Surrogate-model predictions

Calculations on the Li–N complex (Liᵢ–Nᵢ) in 4H-SiC with surrogate HSE06 yield a pairing energy for Fermi energy at mid-gap (isolated defects minus complex) of 1.46 eV.
Calculations on a pair made of C at an interstitial site and vanadium at an interstitial site in AlN with ML-predicted HSE06 (remark: shallow levels aren't counted) yield a (+5/+3) thermodynamic transition level above the valence band edge of 0.09 eV.